Crystal & Space group & Case & Theory & Remark & Result \\
\hline
interface of Ga$_{0.5}$In$_{0.5}$P with Ga$_{0.625}$In$_{0.375}$P, strained to GaAs (001) & - & - & ML-HSE06 with spin–orbit coupling & this method failed a lab check & valence-band offset (In$_{0.5}$Ga$_{0.5}$P minus In$_{0.375}$Ga$_{0.625}$P) 0.0 eV \\
amorphous Cu36Ni33La20Ba11 oxide & - & - & ML-r²SCAN+rVV10 & a learned potential made the glass & dens. 5.9 g/cm^3 \\
Ca$_{3}$Li$_{4}$P$_{4}$ & Immm, no. 71 & - & ML-r²SCAN and r²SCAN+rVV10 & - & static dielectric constant κ 15 \\
NaSr6LiSi2Ge2N10 & C2/c & - & ML-r2SCAN meta-GGA & - & modulus of elasticity in shear 56 GPa \\
Pd$_{2}$Pt$_{2}$Si$_{4}$Ta$_{3}$ & I4/mmm, no. 139 & - & ML-r2SCAN meta-GGA & - & heat of formation -0.6 eV per atom \\
Au$_{6}$Nb$_{5}$Pd & Cmmm, no. 65 & - & ML-r2SCAN meta-GGA & - & bare plasma frequency ω$_{pl}$ 5.1 eV \\
AlCu$_{2}$InTe$_{4}$ & I$\bar{4}$, no. 82 & Sc atom occupying an Al lattice site & an ML model of the study of a defect (r²SCAN+rVV10, against HSE06's band edges) & further charges may be stable & defect formation energy (DFE) with E$_{F}$ at the center of the band gap, under defect-favoring growth conditions 0.8 eV \\
film of YScO$_{3}$(001) (Pnma) on CaCN$_{2}$(01$\bar{1}$2) (R$\bar{3}$m) & - & - & ML-r²SCAN+rVV10 & this method failed a lab check & interface separation energy 1.3 J/m^2 \\
interface of KSb$_{0.25}$Ta$_{0.75}$O$_{3}$ with K$_{0.5}$Na$_{0.5}$Ta$_{0.25}$Nb$_{0.75}$O$_{3}$, strained to K$_{0.5}$Na$_{0.5}$Ta$_{0.25}$Nb$_{0.75}$O$_{3}$ (001) & - & - & an ML model of a dielectric-dependent hybrid with spin–orbit coupling & this method failed a lab check & valence-band offset (KTa$_{0.75}$Sb$_{0.25}$O$_{3}$ minus K$_{0.5}$Na$_{0.5}$Ta$_{0.25}$Nb$_{0.75}$O$_{3}$) -0.4 eV \\
(021)-oriented NiSi$_{5}$Tb surface & Cmc2$_{1}$, no. 36 & - & ML-r2SCAN meta-GGA & - & specific surface energy 1.2 J/m^2 \\
MgPSe$_{3}$(0001) (R$\bar{3}$)/KErS$_{2}$(10$\bar{1}$4) (R$\bar{3}$m) heterojunction & - & - & ML-r²SCAN+rVV10 with HSE06 band edges & 4f levels left out & valence-band offset (MgPSe$_{3}$ minus KErS$_{2}$) -1.2 eV \\
Ca in contact with β-Ga$_{2}$O$_{3}$(001) & - & - & ML-r²SCAN with HSE06 band edges & this method failed a lab check & electron injection barrier -0.1 eV \\
(111)-oriented SrTe surface & Fm$\bar{3}$m, no. 225 & - & ML-r²SCAN+rVV10 & - & specific surface energy 0.9 J/m^2 \\
Hf$_{6}$PdPtSb$_{14}$ & P4/nmm, no. 129 & - & ML-r2SCAN meta-GGA & without LO-TO splitting & top zone-centre optical mode 202 cm^-1 \\
Nb$_{3}$Sn in contact with β-Ga$_{2}$O$_{3}$($\bar{2}$01) & - & - & ML-r2SCAN meta-GGA & - & interfacial energy γ -0.7 J/m^2 \\
ordered Hf$_{0.75}$Zr$_{0.25}$F$_{4}$ & P4$_{2}$/m, no. 84 & - & ML-r²SCAN and r²SCAN+rVV10 & - & static dielectric constant κ 9 \\
BaMg5Sb4 & P-3m1 & (10-10) surface & ML-r²SCAN+rVV10 & - & ionization energy 3.7 eV \\
Ca2BiTaO6 & R3 & - & ML-HSE06 hybrid DFT & - & predicted band gap E$_{g}$ 4.3 eV \\
AsON & Pm & (100) surface & ML-r²SCAN+rVV10 & - & specific surface energy 0.3 J/m^2 \\
Fe$_{3}$Ir$_{11}$Mo$_{6}$Na$_{2}$Sn$_{4}$ & P$\bar{3}$, no. 147 & - & ML-r2SCAN meta-GGA & - & predicted band gap E$_{g}$ 0.0 eV \\
Li2CdSi2S6 & Cc & - & ML-HSE06 hybrid DFT & - & predicted band gap E$_{g}$ 4.1 eV \\
VSi$_{2}$ in contact with InGaAs$_{2}$(001) & - & - & ML-r2SCAN meta-GGA & - & interfacial energy γ 1.6 J/m^2 \\
P21/c ZnAs2(100) on Pmn21 Cu2CdGeS4(010) & - & - & ML-r²SCAN+rVV10 with HSE06 band edges & - & valence-band offset (ZnAs$_{2}$ minus Cu$_{2}$CdGeS$_{4}$) 1.0 eV \\
(100)-oriented IrLa$_{2}$S$_{6}$ surface & I$\bar{4}$m2, no. 119 & - & ML-r2SCAN meta-GGA & - & specific surface energy 0.4 J/m^2 \\